Rough figures, taken from calculations and perturbed at random.

Within the approximate r2SCAN meta-GGA approximation, the metastable (+1/0) level relative to the valence band maximum for the C–C complex (C<sub>Al</sub>–C<sub>O</sub>) in α-Al<sub>2</sub>O<sub>3</sub> (R-3c, #167) (remark: a level of C_Al–C_O may be missing) takes the value 2.1 eV.
For a system consisting of the Cl–Cl complex (Cl<sub>O</sub>–Cl<sub>O</sub>) in sapphire (Al<sub>2</sub>O<sub>3</sub>), the approximate r2SCAN meta-GGA metastable (+1/0) level relative to the valence band maximum is about 6.12 eV.
For a vacant Sb site (Vac<sub>Sb</sub>) in zinc-blende GaSb (remark: v_Sb can rearrange into a lower defect), we find the approximate r2SCAN meta-GGA metastable (+1/0) level relative to the valence band maximum to be 0.39 eV.
With exchange and correlation described by approximate HSE06 hybrid DFT, the metastable (+2/+1) level relative to the valence band maximum for F on O's site next to N on O's site in InGaZnO4 (P2/m, an ordered alloy) is about 0.5 eV.
Within the approximate r2SCAN meta-GGA approximation, the metastable (0/−1) level relative to the valence band maximum for the La–H complex (La<sub>Al</sub>–H<sub>i</sub>) in corundum (Al<sub>2</sub>O<sub>3</sub>) takes the value 4.2 eV.
Within approximate HSE06 hybrid DFT, the metastable (+1/0) level relative to the valence band maximum for Al on Si's site next to La on Zr's site in ZrSiO4 (I41/amd) (remark: the host may rearrange around Al_Si–La_Zr(+1)) comes to 1.08 eV.
The approximate r2SCAN meta-GGA data give the metastable (−1/−2) level relative to the valence band maximum for the Ge–vacancy complex (Ge<sub>Al</sub>–Vac<sub>N</sub>) in wurtzite AlN (P6<sub>3</sub>mc, #186) as 3.84 eV.
Note that the approximate PBE0 metastable (−2/−3) level relative to the valence band maximum for the P–vacancy complex (P<sub>Si</sub>–Vac<sub>O</sub>) in zircon-type ZrSiO<sub>4</sub> is about 5.8 eV.
Entry for the Si–vacancy complex (Si<sub>Ge</sub>–Vac<sub>Ge</sub>) in hexagonal GeO<sub>2</sub> (remark: the host may rearrange around Si_Ge–v_Ge(-2); Si_Ge–v_Ge can rearrange into a lower defect): approximate r2SCAN meta-GGA metastable (−2/−3) level relative to the valence band maximum = 4.20 eV.
For a system consisting of F on O's site next to interstitial H in HfZrO4 (Pc, an ordered alloy), the approximate HSE06 hybrid DFT metastable (+2/+1) level relative to the valence band maximum is 4.62 eV.
Applied to the N–H complex (N<sub>O</sub>–H<sub>i</sub>) in orthorhombic HfO<sub>2</sub> (Pca2<sub>1</sub>, #29) (remark: the host may rearrange around N_O–H_i(+6); N_O–H_i(+6) may not be converged), approximate r2SCAN meta-GGA gives the metastable (+6/+5) level relative to the valence band maximum as 0.60 eV.
The value we adopt for the approximate r2SCAN meta-GGA metastable (0/−1) level relative to the valence band maximum of Sr on La's site next to Sr on La's site in hexagonal La2O3 (P-3m1) (remark: the host may rearrange around Sr_La–Sr_La(0)) is 0.98 eV.
The metastable (+1/0) level relative to the valence band maximum for F on C's site next to Ga on Si's site in 4H-SiC (P63mc), according to approximate r2SCAN meta-GGA, is about 0.38 eV.
Property: metastable (0/−1) level relative to the valence band maximum; system: the Al–O complex (Al<sub>La</sub>–O<sub>i</sub>) in A-type La<sub>2</sub>O<sub>3</sub>; approximate HSE06 hybrid DFT value: about 2.27 eV.
In the case of the S–S complex (S<sub>O</sub>–S<sub>O</sub>) in monoclinic Ga<sub>2</sub>O<sub>3</sub>, the metastable (+2/+1) level relative to the valence band maximum from approximate HSE06 hybrid DFT is about 2.20 eV.
Within the approximate HSE06 hybrid DFT approximation, the metastable (0/−1) level relative to the valence band maximum for the Al–Sc complex (Al<sub>Hf</sub>–Sc<sub>Hf</sub>) in monoclinic HfZrO<sub>4</sub> (Pc, #7, an ordered alloy) (remark: the host may rearrange around Al_Hf–Sc_Hf(0)) takes the value 2.3 eV.
